# Predictions of a model fitted to DFT (not calculations)

When the ErH2–BAs (001) interface is calculated with ML-r2SCAN with HSE06 band edges (remark: this method failed a lab check; 4f levels left out), the electron barrier is 1.1 eV.

When the MoNi3–Ge (110) interface is calculated with ML-r2SCAN with HSE06 band edges (remark: this method failed a lab check), the electron barrier is 0.5 eV.

When LaIr5 on H-terminated diamond(111) is calculated with ML-r2SCAN with HSE06 band edges (remark: this method failed a lab check), the electron barrier is 3.6 eV.

When the HfRh3–BAs (110) interface is calculated with ML-r2SCAN with HSE06 band edges (remark: this method failed a lab check), the electron barrier is 1.5 eV.

We ran ML-r2SCAN with HSE06 band edges on ZrNi3 on InAs(110) (remark: this method failed a lab check) and found that its electron barrier is -0.5 eV.

We ran ML-r2SCAN with HSE06 band edges on the Co2B–AlN (0001) interface (remark: this method failed a lab check) and found that its electron barrier is 2.8 eV.

When RhSi on Ge(111) is calculated with ML-r2SCAN with HSE06 band edges (remark: this method failed a lab check), the electron barrier is 0.7 eV.

When La3In on Cd2SeTe(001) is calculated with ML-r2SCAN with HSE06 band edges (remark: this method failed a lab check), the electron barrier is -0.4 eV.

When the PdTe2–AlP (001) interface is calculated with ML-r2SCAN with HSE06 band edges (remark: this method failed a lab check), the electron barrier is 0.8 eV.

When the MgEr–Ge (001) interface is calculated with ML-r2SCAN with HSE06 band edges (remark: this method failed a lab check; 4f levels left out), the electron barrier is 0.3 eV.

When HfNi2Ga on AlGaN2(000-1) is calculated with ML-r2SCAN with HSE06 band edges (remark: this method failed a lab check), the electron barrier is 2.1 eV.

We ran ML-r2SCAN with HSE06 band edges on the NbAu2–3C-SiC (110) interface (remark: this method failed a lab check) and found that its electron barrier is 0.5 eV.

When ErBi on diamond(111) is calculated with ML-r2SCAN with HSE06 band edges (remark: this method failed a lab check; 4f levels left out), the electron barrier is 4.1 eV.

When the Sc5Si3–Si (110) interface, with Pt segregated at the interface is calculated with ML-r2SCAN with HSE06 band edges (remark: this method failed a lab check), the electron barrier is 0.4 eV.

We ran ML-r2SCAN with HSE06 band edges on the ErAu2–Ge (111) interface (remark: this method failed a lab check; 4f levels left out) and found that its electron barrier is 0.4 eV.

When the CuGa2–BP (001) interface is calculated with ML-r2SCAN with HSE06 band edges (remark: this method failed a lab check), the electron barrier is 1.1 eV.